Properties predicted by machine learning for possibly hypothetical materials

amorphous Si₀.₆₁Li₀.₂₂Al₀.₁₇Ox / ML-r²SCAN with HSE06's shift (remark: a learned potential made the glass; this method failed a lab check) / estimated Tauc gap: 6.83 eV
interface of MgS₁₋ₓTeₓ (x = 0.375) with InP, pseudomorphic on Al₀.₀₆₂₅Ga₀.₉₃₇₅As(110) / ML-HSE06 + spin-orbit coupling (remark: this method failed a lab check) / valence band offset (MgS₀.₆₂₅Te₀.₃₇₅ relative to InP): -0.52 eV
Y3Sc2Ga3O12 in Ibca, (111) surface / ML-r2SCAN / γ_surf: 1.33 J/m2
Hf₂Pd₂Sn in P4/mbm / ML-r2SCAN / G: 57 GPa
YTcB₄ (221) surface in Cmmm / ML-r2SCAN / electron work function: 4.03 eV
hexagonal Ti₂AlC(0001) contact on rhombohedral MgAl₂Se₄(0001) / ML-r²SCAN+rVV10 with HSE06 band edges (remark: this method failed a lab check) / ΦBn: 0.25 eV
Cs3K3Nb2Te8 in Pnma / ML-HSE06 / estimated bandgap energy: 1.85 eV
bilayer HfSe3 / ML-r²SCAN+rVV10 (remark: this method failed a lab check) / work of adhesion: 0.339 J/m2
PdHfS₂ in P3m1 / ML-r2SCAN / estimated bandgap energy: 0.82 eV
RuO₂(110)/single-layer InSe / ML-r²SCAN+rVV10 / unrelaxed W_sep: 0.35 J/m2
CoPO₄ in Pna2₁ / ML-r²SCAN+U / effective hole mass: 10.8 m₀
RbAgAl₂Cl₈ in R3̄ / ML-r²SCAN+rVV10 / effective hole mass: 9.8 m₀
amorphous Te60Nb20La20 oxide / ML-r²SCAN+rVV10 (remark: a learned potential made the glass) / volumetric mass density: 5.44 g/cm^3
Al3SbAs2 in P-421m, (001) surface / ML-r²SCAN+rVV10 / γ_surf: 1.07 J/m2
Ho2ZnO4 in P42/ncm / ML-r2SCAN / G: 60 GPa
Y₂Hf₄TiV₂Cu₂O₂₀ in P1̄ / ML-r2SCAN / ΔHf: -3.10 eV/atom
Ni(001)/BaO-terminated BaTiO₃(001) interface / ML-r²SCAN+rVV10 with HSE06 band edges / ΦBn: 1.21 eV
Pt3Sn(111) on AlF3(11−20) (rhombohedral trifluoride structure) / ML-r²SCAN+rVV10 with HSE06 band edges / ΦBn: 1.92 eV
Nd₄MgSn₂S₁₁ in R3̄ / ML-HSE06 (remark: 4f levels left out) / estimated bandgap energy: 2.26 eV
LiPrCl4 in I41/a / ML-r2SCAN (remark: 4f levels left out) / estimated bandgap energy: 4.87 eV
amorphous Mg₀.₄₂Ge₀.₄₂Ta₀.₁₆Ox / ML-r2SCAN (remark: a learned potential made the glass) / E_form: -2.56 eV/atom
Si(100) with a Ta₂Se overlayer, with La segregation / ML-r²SCAN with HSE06 band edges (remark: this method failed a lab check) / ΦBn: 0.29 eV
Ca0.5Pb0.5HfO3/Sr0.5Pb0.5TiO3 on KNb0.5Sb0.5O3(001) / an ML model of a dielectric-dependent hybrid + spin-orbit coupling (remark: this method failed a lab check) / valence band offset (Ca₀.₅Pb₀.₅HfO₃ relative to Sr₀.₅Pb₀.₅TiO₃): 0.04 eV
ScGe (011) surface in Pnma / an ML model of the study of adsorption in HSE06 (starting from r²SCAN's structures) / H adsorption energy (HSE06): -0.28 eV